- ZrB7 (zirconium boride) (Fm-3m), (111) surface: ML-r²SCAN γ_surf 1.6 J/m2
- junction between AlxGa1−xP (x = 0.8125) and InxAl1−xAs (x = 0.25) grown on GaAs(001): ML-HSE06 + SOC (remark: this method failed a lab check) valence band offset Ev(Al0.8125Ga0.1875P) − Ev(In0.25Al0.75As) -0.5 eV
- MgBeGe2As4 (I-4), temperature: 300: ML-r²SCAN isotopically pure average lattice thermal conductivity at 300 K (r2SCAN, BTE) 23 W/m-K
- MgB2S4 (I-42d): ML-HSE06 ε_inf 5.2
- intermetallic Zr2CrIr3 (P6_3/mmc), chromium–iridium anti-site defect pair, charge: 0: ML-r²SCAN antisite pair formation energy (nearby sites) 0.6 eV
- ScOs2As (Fm-3m), (311) surface: ML-r²SCAN+rVV10 work function 3.9 eV
- Sr3Ti6Cu8MoO22 (R-3): ML-r²SCAN+U (remark: without LO-TO splitting) highest-frequency Γ mode without LO–TO splitting 775 1/cm
- stack with a mixed oxide of scandium (50%) and gadolinium (50%) between amorphous SiO2 and amorphous HfO2: ML-r²SCAN (remark: a learned potential made the glass; this method failed a lab check; the HfO2 is largely crystalline) Vth change -0.29 V
- C5H3NO3S (Pna21), (100) surface: ML-r²SCAN+rVV10 γ_surf 0.1 J/m2
- glassy La0.78Hf0.14Zr0.08OxNy (N/(N+O) = 0.5): ML-r²SCAN with HSE06's shift (remark: a learned potential made the glass; this method failed a lab check) predicted E_Tauc 2.8 eV
- IrO2 (100)/Er2O2Se (01-11) interface, lattice match 3: ML-r²SCAN+rVV10 with HSE06 band edges (remark: this method failed a lab check; 4f levels left out) Schottky barrier height for electrons 2.4 eV
- (114)-oriented intermetallic MnAg2 surface (I4/mmm): ML-r²SCAN γ_surf 1.2 J/m2
- intermetallic NiIr2Pt (I-4m2): ML-r²SCAN ħω_p 5.1 eV
- Pb (001)/BaO-terminated cubic perovskite-structured BaZrO3 (001): ML-r²SCAN+rVV10 with HSE06 band edges Schottky barrier height for electrons 2.0 eV
- Rb2PtCl6 (110) with a Cu2GeS3 (010) overlayer: ML-r²SCAN+rVV10 with HSE06 band edges valence band offset Ev(Cu2GeS3) − Ev(Rb2PtCl6) 1.9 eV
- SrGe6N8 (Imm2): ML-HSE06 ε_inf 4.8